At the ML-r2SCAN and HSE06 level, tetragonal As1 Li1 Mn1 (space group P4/nmm, No. 129) shows an optical permittivity ε_opt of 8.4.
According to ML-DFT-HSE06, monoclinic Al15 C8 In1 S8 (space group C2, No. 5) has an optical permittivity ε_opt of 5.87.
According to ML-DFT-HSE06, CaMg6CuS4O4 (space group Amm2) has an optical permittivity ε_opt of 4.54.
At the ML-DFT-r2SCAN level, monoclinic La1 Nb1 O5 Sn1 (space group P2, No. 3) shows an optical permittivity ε_opt of 5.16.
According to ML-DFT-r2SCAN, triclinic Bi3 Li2 S6 Tl1 (space group P1, No. 1) has an optical permittivity ε_opt of 9.8.
According to ML-DFT-HSE06, monoclinic Ca3 O4 Zn1 (space group P2/m, No. 10) has an optical permittivity ε_opt of 3.61.
At the ML-r2SCAN and r2SCAN+rVV10 level, Mg2Al2ZnSnAs6 (space group Pc) shows an optical permittivity ε_opt of 10.0.
According to ML-DFT-HSE06, CaZnCsO4·F2O (space group Cc) has an optical permittivity ε_opt of 2.56.